Surrogate-model predictions

Within ML-predicted r2SCAN+rVV10, Pnma PdSi(101)/Fm3̄m LaH₂(111) is found to have a work of separation of 2.08 J/m².
P3̄m1 Co₂AlSi₂(112̄0)/Pnnm PtGe₂(101) was studied in ML-predicted r2SCAN+rVV10, where its work of separation equals 2.42 J/m².
Within ML-predicted r2SCAN+rVV10, Im3̄m W(100)/F4̄3m AlSb(100) (remark: this method failed a lab check: work of separation) is found to have a work of separation of 3.4 J/m².
Pm3̄m Ni₃Si(110)/P4/nmm Ba₂OTe(001) was studied in ML-predicted r2SCAN+rVV10 (remark: this method failed a lab check: work of separation), where its work of separation equals 1.63 J/m².
Pbcn W₂C(010)/Cmcm InVO₄(010) was studied in ML-predicted r2SCAN+rVV10 (remark: this method failed a lab check: work of separation), where its work of separation equals 2.62 J/m².
Within ML-predicted r2SCAN+rVV10, R3̄m Sr₃V₂O₈(011̄5)/I4/mcm AgAuF₄(100) is found to have a work of separation of 0.7 J/m².
Pm3̄m NbIr₃(111)/I4/mcm Zr₂Ni(110) was studied in ML-predicted r2SCAN+rVV10, where its work of separation equals 5.45 J/m².
Within ML-predicted r2SCAN+rVV10, I4/m Hf₅Te₄(100)/F4̄3m ZnTe(110) (remark: this method failed a lab check: work of separation) is found to have a work of separation of 0.3 J/m².
P6/mmm LaGa₂(101̄1)/I4/mmm WSi₂(101) was studied in ML-predicted r2SCAN+rVV10, where its work of separation equals 2.2 J/m².
Pnma Bi2S3(100) on P42/mnm SnO2(110) was studied in ML-predicted r2SCAN+rVV10, where its work of separation equals 0.52 J/m².
Within ML-predicted r2SCAN+rVV10, Pnma Nb₂C(100)/I4/mmm NbGa₃(101) is found to have a work of separation of 3.63 J/m².
the Cu(111)–TiSi(001) (FeB structure) interface was studied in ML-predicted r2SCAN+rVV10 (remark: this method has passed no lab check, and failed one on pairs that react), where its work of separation equals 2.85 J/m².
Within ML-predicted r2SCAN+rVV10, P63/mmc BN(0001) on F-43m ScPtSb(110) is found to have a work of separation of 0.36 J/m².
Within ML-predicted r2SCAN+rVV10, Pm3̄m HoRh(110)/Cmcm SrSn(010) is found to have a work of separation of 1.23 J/m².
Within ML-predicted r2SCAN+rVV10, I4/mmm NbPd₃(001)/Cc Cu₂SiSe₃(010) (remark: this method failed a lab check: work of separation) is found to have a work of separation of 2.62 J/m².
the Re(0001)–InTaO₄(010) (wolframite structure) interface was studied in ML-predicted r2SCAN+rVV10 (remark: this method failed a lab check: a work of adhesion's change between two substrates), where its work of separation equals 1.89 J/m².